# ML estimates for known or invented materials (not calculations)

melt-quenched amorphous tungsten silicon titanium oxide (Si/(W+Si+Ti) = 0.43, Ti/(W+Si+Ti) = 0.05) was studied in ML-r2SCAN (remark: a learned potential made the glass), where its static dielectric constant equals 7.13. melt-quenched amorphous tantalum strontium zirconium silicon oxide (Sr/(Ta+Sr+Zr+Si) = 0.19, Zr/(Ta+Sr+Zr+Si) = 0.16, Si/(Ta+Sr+Zr+Si) = 0.05) was studied in ML-r2SCAN (remark: a learned potential made the glass), where its static dielectric constant equals 17.0. Within ML-r2SCAN, melt-quenched amorphous aluminum calcium silicon oxide (Ca/(Al+Ca+Si) = 0.3, Si/(Al+Ca+Si) = 0.21) (remark: a learned potential made the glass) is found to have a static dielectric constant of 8.6. melt-quenched amorphous Ge–As–Se (25 at.% Ge, 43 at.% As and 32 at.% Se) was studied in ML-r2SCAN (remark: a learned potential made the glass), where its static dielectric constant equals 13.6. Within ML-r2SCAN, amorphous C48Co32Mg20 oxynitride with 28% N (remark: a learned potential made the glass) is found to have a static dielectric constant of 9.5. amorphous Ge44S28Se28 was studied in ML-r2SCAN (remark: a learned potential made the glass), where its static dielectric constant equals 15.1. melt-quenched amorphous tellurium titanium aluminum oxide (Ti/(Te+Ti+Al) = 0.36, Al/(Te+Ti+Al) = 0.15) was studied in ML-r2SCAN (remark: a learned potential made the glass), where its static dielectric constant equals 19.8. melt-quenched amorphous Si₀.₆₄C₀.₁₅₁N₀.₂₀₉:H (14 at.% H, ρ = 2.093 g/cm³) was studied in ML-r2SCAN (remark: a learned potential made the glass), where its static dielectric constant equals 10.6. melt-quenched amorphous tungsten phosphorus oxide (P/(W+P) = 0.27) was studied in ML-r2SCAN (remark: a learned potential made the glass), where its static dielectric constant equals 9.7. melt-quenched amorphous calcium silicon oxide (Si/(Ca+Si) = 0.44) was studied in ML-r2SCAN (remark: a learned potential made the glass), where its static dielectric constant equals 9.4. amorphous Sn43Ba29Zr24As4 oxide was studied in ML-r2SCAN (remark: a learned potential made the glass), where its static dielectric constant equals 14.9. amorphous Fe94Ge6 oxide was studied in ML-r2SCAN (remark: a learned potential made the glass), where its static dielectric constant equals 14.6. melt-quenched amorphous zirconium titanium bismuth oxide (Ti/(Zr+Ti+Bi) = 0.27, Bi/(Zr+Ti+Bi) = 0.18) was studied in ML-r2SCAN (remark: a learned potential made the glass), where its static dielectric constant equals 25.8. amorphous Ge28S62Se10 was studied in ML-r2SCAN (remark: a learned potential made the glass), where its static dielectric constant equals 5.80. Within ML-r2SCAN, melt-quenched amorphous hafnium aluminum silicon oxide (Al/(Hf+Al+Si) = 0.25, Si/(Hf+Al+Si) = 0.17) (remark: a learned potential made the glass) is found to have a static dielectric constant of 13.3. melt-quenched amorphous aluminum silicon lutetium oxide (Si/(Al+Si+Lu) = 0.18, Lu/(Al+Si+Lu) = 0.12) was studied in ML-r2SCAN (remark: a learned potential made the glass), where its static dielectric constant equals 8.3. melt-quenched amorphous Si–Se (3 at.% Si and 97 at.% Se) was studied in ML-r2SCAN (remark: a learned potential made the glass), where its static dielectric constant equals 7.8. melt-quenched amorphous Ge–As–Se–S (22 at.% Ge, 26 at.% As, 23 at.% Se and 29 at.% S) was studied in ML-r2SCAN (remark: a learned potential made the glass), where its static dielectric constant equals 9.4. melt-quenched amorphous Ge–Sb–Te–Se (16 at.% Ge, 29 at.% Sb, 10 at.% Te and 45 at.% Se) was studied in ML-r2SCAN (remark: a learned potential made the glass), where its static dielectric constant equals 24.2. melt-quenched amorphous In–Li–Se (14 at.% In, 11 at.% Li and 75 at.% Se) was studied in ML-r2SCAN (remark: a learned potential made the glass), where its static dielectric constant equals 14.0. Within ML-r2SCAN, melt-quenched amorphous zinc germanium silicon oxide (Ge/(Zn+Ge+Si) = 0.15, Si/(Zn+Ge+Si) = 0.11) (remark: a learned potential made the glass) is found to have a static dielectric constant of 10.8. Within ML-r2SCAN, melt-quenched amorphous LaSiAlON (24.3 at.% La, 14.9 at.% Si, 2.1 at.% Al, 37.6 at.% O and 21.1 at.% N) (remark: a learned potential made the glass) is found to have a static dielectric constant of 20.1. Within ML-r2SCAN, melt-quenched amorphous zinc zirconium tungsten oxide (Zr/(Zn+Zr+W) = 0.29, W/(Zn+Zr+W) = 0.16) (remark: a learned potential made the glass) is found to have a static dielectric constant of 17.4. Within ML-r2SCAN, melt-quenched amorphous bismuth yttrium oxide (Bi₀.₅₁Y₀.₄₉O₁.₅) (remark: a learned potential made the glass) is found to have a static dielectric constant of 21.1.